| compound | symmetry | functional | magnetic moment per atom [μB per atom] |
|---|---|---|---|
| Gd2Ir2Ti | P4/mbm | ML-r²SCAN | 1.204 |
| CaV2S6 | Pbcn | ML-r2SCAN+rVV10 | 0.011 |